Estimates for ideal, clean interfaces

With ML-r2SCAN+rVV10, we obtain for F-43m ZnTe(100) on P4mm PbTiO3(210) a work of separation of 0.86 J/m².
With ML-r2SCAN+rVV10, we obtain for Fm-3m Cu(111) on Pm-3m Cu3Au(100) a work of separation of 3.48 J/m².